| Crystal | Symmetry | Functional | Result |
|---|---|---|---|
| Mg6Se5Te | P21 | ML-r2SCAN | vibrational contribution to the free energy at 100 K 28.9 meV atom⁻¹ |
| CrS2I | C2/m, no. 12 | ML-r²SCAN+rVV10 | predicted smallest direct gap 0.74 eV |
| NbP3O10 | P21 | ML-HSE06 | predicted smallest direct gap 4.98 eV |
| Ca3PbSn4O12 | Pm | ML-r2SCAN | splitting between the lowest and second-lowest conduction bands 1.75 eV |